Estimated by a model fitted to DFT

compound; space group; system; functional; result
gallium phosphide (GaP); -; As_Ga–B_Ga complex; ML-estimated HSE; binding energy of the complex for As_Ga⁰ + B_Ga⁰ -> (As_Ga-B_Ga)⁰ (isolated defects minus complex) 0.18 eV
gallium nitride (GaN); -; V_N–Naᵢ complex; surrogate HSE; binding energy of the complex for V_N⁺¹ + Naᵢ⁺¹ -> (V_N-Naᵢ)⁺² (isolated defects minus complex) -0.14 eV
ceria (CeO2); Fm-3m; Ta on Ce's site next to interstitial Ni; ML-predicted HSE; binding energy of the complex for Ta_Ce⁰ + Niᵢ⁰ -> (Ta_Ce-Niᵢ)⁰ (isolated defects minus complex) 0.75 eV
A-lanthanum oxide; -; C_La–Hf_La complex; ML-HSE; binding energy of the complex for neutral defects (isolated defects minus complex) 2.34 eV
magnesium oxide (MgO); -; Hf_Mg–N_O complex; ML-estimated HSE; binding energy of the complex for EF = Ev + Eg/2 (isolated defects minus complex) 1.79 eV
zinc-blende SiGe; F-43m; Ge on Si's site next to interstitial Li, an ordered alloy; ML-predicted HSE; binding energy of the complex for neutral defects (isolated defects minus complex) 0.07 eV
hafnium oxide (HfO₂); Pca2₁, No. 29; Hᵢ–Naᵢ complex; surrogate HSE; binding energy of the complex for Hᵢ⁻¹ + Naᵢ⁺¹ -> (Hᵢ-Naᵢ)⁰ (isolated defects minus complex) 0.42 eV
β-gallium oxide; -; Ge_Ga–Y_Ga complex; surrogate HSE; binding energy of the complex for neutral defects (isolated defects minus complex) 0.05 eV
silicon (Si); -; Coᵢ–Coᵢ complex; surrogate HSE; binding energy of the complex for Coᵢ⁰ + Coᵢ⁺¹ -> (Coᵢ-Coᵢ)⁺¹ (isolated defects minus complex) 0.2 eV
α-quartz silica; -; Ag_Si–Naᵢ complex; estimated HSE; binding energy of the complex for Ag_Si⁻¹ + Naᵢ⁺¹ -> (Ag_Si-Naᵢ)⁰ (isolated defects minus complex) 1.94 eV
2H-WSe2; P63/mmc; Al on W's site next to Re on W's site; estimated HSE; binding energy of the complex for Al_W⁻² + Re_W⁺¹ -> (Al_W-Re_W)⁻¹ (isolated defects minus complex) 0.87 eV
diamond (carbon); -; Ni_C–Nᵢ complex; surrogate HSE; binding energy of the complex for Ni_C⁰ + Nᵢ⁺¹ -> (Ni_C-Nᵢ)⁺¹ (isolated defects minus complex) 2.92 eV
baddeleyite (zirconia); -; B_Zr–Zn_Zr complex; ML-HSE; binding energy of the complex for B_Zr⁺¹ + Zn_Zr⁺¹ -> (B_Zr-Zn_Zr)⁺² (isolated defects minus complex) 1.19 eV
3C-silicon carbide; F4̄3m, No. 216; S_Si–Liᵢ complex; ML-HSE; binding energy of the complex for S_Si⁺² + Liᵢ⁺¹ -> (S_Si-Liᵢ)⁺³ (isolated defects minus complex) -0.97 eV
IGZO (InGaZnO₄); P2/m, No. 10; Nb_Ga–Y_In complex, ordered alloy; ML-HSE; binding energy of the complex for Nb_Ga⁺² + Y_In⁰ -> (Nb_Ga-Y_In)⁺² (isolated defects minus complex) 0.14 eV
zinc oxide (ZnO); -; Be_Zn–Ca_Zn complex; ML-HSE; binding energy of the complex for Be_Zn⁺¹ + Ca_Zn⁰ -> (Be_Zn-Ca_Zn)⁺¹ (isolated defects minus complex) 0.32 eV
zinc telluride (ZnTe); -; Ca_Zn–Hf_Zn complex; estimated HSE; binding energy of the complex for Ca_Zn⁰ + Hf_Zn⁺² -> (Ca_Zn-Hf_Zn)⁺² (isolated defects minus complex) 0.11 eV
θ-alumina; C2/m, No. 12; Cl_O–Sn_Al complex; estimated HSE; binding energy of the complex for Cl_O⁻¹ + Sn_Al⁻¹ -> (Cl_O-Sn_Al)⁻² (isolated defects minus complex) 0.89 eV
HfZrO4; Pc; Mg on Hf's site next to interstitial O, an ordered alloy; ML-predicted HSE; binding energy of the complex for Mg_Hf⁻² + Oᵢ⁻² -> (Mg_Hf-Oᵢ)⁻⁴ (isolated defects minus complex) -0.12 eV
antiferrodistortive strontium titanate; -; Mg_Ti–Zn_Ti complex; surrogate HSE; binding energy of the complex for Fermi level at the host's own trapped hole's level (isolated defects minus complex) 0.56 eV
bixbyite indium oxide; Ia3̄, No. 206; Sr_In–W_In complex; ML-predicted HSE; binding energy of the complex for Sr_In⁻¹ + W_In⁺³ -> (Sr_In-W_In)⁺² (isolated defects minus complex) 1.32 eV
tungstenite (tungsten disulfide); P6₃/mmc, No. 194; Naᵢ–Naᵢ complex; ML-predicted HSE; binding energy of the complex for Naᵢ⁺¹ + Naᵢ⁺¹ + 2 e⁻ -> (Naᵢ-Naᵢ)⁰ (isolated defects minus complex) -0.41 eV
argutite (germanium dioxide); -; Be_Ge–Hᵢ complex; estimated HSE; binding energy of the complex for neutral defects (isolated defects minus complex) 4.11 eV
molybdenite (molybdenum disulfide); P6₃/mmc, No. 194; Be_Mo–Cu_Mo complex; estimated HSE; binding energy of the complex for neutral defects (isolated defects minus complex) 1.01 eV